Estimates, from a fitted model

U2TeH4O10 possesses an ML-estimated energy of formation of -2.07 eV/atom.
Moreover, AsThS has an ML-estimated heat of formation of -1.74 eV atom⁻¹.